These calculated values have been blurred a little, so none is exact

When S replacing O paired with a F interstitial (S<sub>O</sub>–F<sub>i</sub>) in baddeleyite-type hafnium oxide is calculated with approximate HSE (remark: S_O–F_i can rearrange into a lower defect), the transition level ε(+2/+1) measured from the VBM is 1.74 eV.
We ran approximate HSE on S on C's site next to interstitial F in 4H-SiC (space group P63mc) and found that its association energy (E<sub>F</sub> at the VBM, energy released on pairing) is -0.64 eV.
When Si replacing Zr paired with Ti replacing Zr (SiZr–TiZr) in monoclinic zirconia is calculated with approximate HSE (remark: the host may rearrange around Si_Zr–Ti_Zr(+2)), the association energy (Si<sub>Zr</sub><sup>+1</sup> + Ti<sub>Zr</sub><sup>+1</sup> -> (Si<sub>Zr</sub>-Ti<sub>Zr</sub>)<sup>+2</sup>, energy released on pairing) is 0.17 eV.